Values estimated by a neural network for materials that may not exist

| formula | space group | functional | effective mass of electrons [mₑ] |
|---|---|---|---|
| CdMg2O6W | R3 | ML-r2SCAN | 2.3 |
| BeAl4SbAs3Te | Cm | ML-r2SCAN | 0.4 |
| H8Li12N2O6S | Pmn21 | ML-r2SCAN+rVV10 | 0.6 |
| OP2Sr4 | Cc | ML-r2SCAN+rVV10 | 0.4 |
| CsRbSe2 | P-62m | ML-r2SCAN+rVV10 | 0.4 |
| Ca6O8Pb | Fm-3m | ML-r2SCAN | 0.5 |
| CsLiS2O7 | P-1 | ML-r2SCAN | 0.6 |
| AgK3Mo2O8 | P-3m1 | ML-r2SCAN | 6 |